Estimates for ideal, clean interfaces

Formula; Functional; Remark; Work of separation [J m⁻²]
I4/mmm WSi2(101) on P-6m2 MoP(0001); ML-predicted r2SCAN+rVV10; -; 4.8
cubic LaMg2 (100)/hexagonal TaB2 (10-12) stack; ML-predicted r2SCAN+rVV10; -; 3.51
orthorhombic V6Si5 (110)/tetragonal Mo2B (101) stack; ML-predicted r2SCAN+rVV10; -; 4.89
hexagonal Ti5Si3 (0001)/monoclinic Ag2SiS3 (10-1) stack; ML-predicted r2SCAN+rVV10; this method failed a lab check: work of separation; 1.7
tetragonal MnPd (001)/cubic LaMg (100) stack; ML-predicted r2SCAN+rVV10; -; 2.85
orthorhombic ScAlN2 (010) [wurtzite (10-10)]/cubic PbF2 (110) stack; ML-predicted r2SCAN+rVV10; -; 1.66
tetragonal TiAl3 (001)/cubic RhSi (100) stack; ML-predicted r2SCAN+rVV10; -; 3.31
Im-3m W(110) on P63/mmc Zr2InN(10-10); ML-predicted r2SCAN+rVV10; -; 2.38
orthorhombic Mo2C (101)/hexagonal Mg (10-11) stack; ML-predicted r2SCAN+rVV10; -; 2.88
N-terminated ε-TaN-type TaN (11−21) covered by CuAu (101); ML-predicted r2SCAN+rVV10; this method has passed no lab check, and failed one on pairs that react; 2.17
tetragonal In (001)/rhombohedral As (0001) stack; ML-predicted r2SCAN+rVV10; -; 0.5
cubic PdSb2 (100)/tetragonal NaMgAs (001) stack; ML-predicted r2SCAN+rVV10; this method failed a lab check: work of separation; 0.49
P63/mmc Hf(10-10) on Fm-3m LiI(110); ML-predicted r2SCAN+rVV10; this method failed a lab check: work of separation; 0.88
tetragonal Zr2Si (211)/cubic TiN (100) stack; ML-predicted r2SCAN+rVV10; -; 2.34
Pm-3m PrHg(110) on Cmcm CaTi2O4(001); ML-predicted r2SCAN+rVV10; -; 1.65
tetragonal ZrAl3 (001)/cubic SrPd2 (110) stack; ML-predicted r2SCAN+rVV10; -; 3.23
hexagonal Ta2GaC (0001)/cubic LuPd (111) stack; ML-predicted r2SCAN+rVV10; -; 3.56
tetragonal SrZnF4 (001)/tetragonal Ba2HfS4 (001) stack; ML-predicted r2SCAN+rVV10; -; 0.65
cubic LiZnN (100)/cubic BaTe (100) stack; ML-predicted r2SCAN+rVV10; -; 0.74
rhombohedral Sr3V2O8 (0001)/trigonal Ba3MgNb2O9 (0001) stack; ML-predicted r2SCAN+rVV10; -; 1.83
tetragonal BaTe3 (100)/cubic SrF2 (110) stack; ML-predicted r2SCAN+rVV10; -; 0.22
cubic LaRu2 (100)/hexagonal Ti2AlC (0001) stack; ML-predicted r2SCAN+rVV10; -; 3.95
orthorhombic Mo2C (010)/tetragonal Ta5Si3 (110) stack; ML-predicted r2SCAN+rVV10; -; 5.72
monoclinic Ir4Si5 (001)/trigonal Pd3P2S8 (0001) stack; ML-predicted r2SCAN+rVV10; this method failed a lab check: work of separation; 0.84
tetragonal AgGaTe2 (103)/cubic BaF2 (110) stack; ML-predicted r2SCAN+rVV10; -; 0.27
orthorhombic BaZnF4 (010)/cubic Rb2TeCl6 (110) stack; ML-predicted r2SCAN+rVV10; -; 0.18
orthorhombic HfTe5 (010)/trigonal ZrTe2 (0001) stack; ML-predicted r2SCAN+rVV10; -; 0.24
tetragonal CoPt (101)/tetragonal Y2BiO2 (001) stack; ML-predicted r2SCAN+rVV10; -; 3.13
Pnma Cs2S(001) on Fm-3m AgCl(100); ML-predicted r2SCAN+rVV10; -; 0.71
Cmcm ZrSi2(010) on R-3c Cr2O3(01-12); ML-predicted r2SCAN+rVV10; this method failed a lab check: work of separation; 2.8
tetragonal PdHg (101)/monoclinic ZnWO4 (010) stack; ML-predicted r2SCAN+rVV10; this method failed a lab check: work of separation; 0.57
hexagonal MoC (10-10)/cubic ZrW2 (110) stack; ML-predicted r2SCAN+rVV10; -; 5.34